Compound & Symmetry & Case & Functional & Remark & Result \\
\hline
Sc11SiAg8Ge4 & Fm-3m, #225 & - & ML-r²SCAN & - & predicted band gap 0.00 eV \\
Zn15Bi3SbPt5Se12 & P3, #143 & - & ML-PBEsol & - & intrinsic resistivity at 300 K 61 μΩ·cm \\
CaZrTeO6 & P312, #149 & - & ML-r²SCAN & - & mean κ_lat at 300 K with no phonon–isotope scattering (r2SCAN phonon BTE) 6.0 W m-1 K-1 \\
WNiIr2 & R3m, #160 & - & ML-r²SCAN & - & intraband plasma frequency 4.86 eV \\
(001) Fe3GaGe2 surface & Pmmm, #47 & - & ML-r²SCAN & - & WF 4.82 eV \\
Ca3Ag2Sr4 & C2/m, #12 & - & ML-r²SCAN & - & intraband plasma frequency 2.81 eV \\
a-HfSiAlZrOx (Hf:Si:Al:Zr = 36:26:19:19) & - & - & ML-r2SCAN+rVV10 & a learned potential made the glass & E 119 GPa \\
Ti2MnZn2In2PdO12 & P-1, #2 & - & ML-r2SCAN+U & without LO-TO splitting & top zone-centre optical mode 714 cm^-1 \\
Si & Fd-3m, #227 & substitutional Al atom & ML-r2SCAN with HSE06 band edges & further charges may be stable & (0/1−) CTL above the VBM 0.05 eV \\
ordered Mg0.5Cd0.5Se & P-4m2, #115 & In substituting for Cd & ML-HSE06 & further charges may be stable & (1+/0) CTL above the VBM 2.49 eV \\
film of CoSi2 (110) on Ba3W2O9 (11-23) & - & - & ML-r2SCAN+rVV10 & this method failed a lab check & work of interfacial separation 0.83 J/m^2 \\
Cs2TlVCl6 & Fm-3m, #225 & - & ML-r2SCAN+U+rVV10 & - & effective mass (holes) 3.19 mₑ \\
Rb2CdSn & Cmcm, #63 & - & ML-r²SCAN & without LO-TO splitting & top zone-centre optical mode 174 cm^-1 \\
Ra2BiHI2F4 & Amm2, #38 & - & ML-HSE06 & - & predicted band gap 3.58 eV \\
2L-Ta3Br8 & - & - & ML-r2SCAN+rVV10 & this method failed a lab check & interlayer separation energy 0.238 J/m^2 \\
Cr5Sb8 & P-3m1, #164 & - & ML-HSE06 & - & predicted band gap 0.00 eV \\